Machine-learning estimates, not calculations

| Formula | Functional | Remark | Result |
|---|---|---|---|
| Imma Zn2SnO4(101) [spinel (111)] on Pnma BaCO3(001) | ML-r2SCAN+rVV10 | - | work of separation per unit area 1.4 J/m2 |
| InTe (100) on top of Ag2ZnSnS4 (001) | ML-r2SCAN+rVV10 | this method failed a lab check: work of separation | work of separation per unit area 0.6 J/m2 |
| Co(0001) on VSi2(0001) (C40 structure) | ML-r2SCAN+rVV10 | this method has passed no lab check, and failed one on pairs that react | interface separation energy 4.4 J/m2 |
| hexagonal Co (10-11) on top of Sb (0001) | ML-r2SCAN+rVV10 | - | work of separation per unit area 1.5 J/m2 |